Neural-network predictions for known or invented materials.

Task: estimate the ML-r²SCAN+rVV10 result for Nb3SbTe6 (P6_322, No. 182).
Answer: total magnetic moment per atom 0.001 μB/atom

Task: estimate the ML-r²SCAN result for Ba6Fe3Sn4Pd4Au5 (R3, No. 146).
Answer: dip position in the reflection spectrum 490 nm